Predictions of a model fitted to DFT for real and hypothetical materials (not calculations):

We ran ML-r2SCAN+rVV10 on Pb(111) deposited on rock salt-type LiCl(110) (remark: this method failed a lab check) and found that its work of separation is 0.27 J/m².
We ran ML-r2SCAN+rVV10 on Cr(110) deposited on lithium niobate-type LiTaO3(10−10) (remark: this method failed a lab check) and found that its work of separation is 1.78 J/m².
When a Vac_N^{0} center in Hf15N18Si7Zr3 in No. 115 (in the nitrogen-rich limit) is calculated with ML-r2SCAN, the formation enthalpy is 1.37 eV.
We ran ML-r2SCAN+rVV10 with HSE06 band edges on Ga2AsP(100) [zincblende (110)] with a Pt(100) overlayer (remark: this method failed a lab check) and found that its electron injection barrier is 1.00 eV.